Surrogate-model predictions

Compound	Case	Method	Pairing energy for (F_i-Ga_i)•• formed from F_i′ + Ga_i••• (positive if bound) [eV]
GaN	F–Ga defect pair (F_i–Ga_i)	ML-predicted HSE06	2.25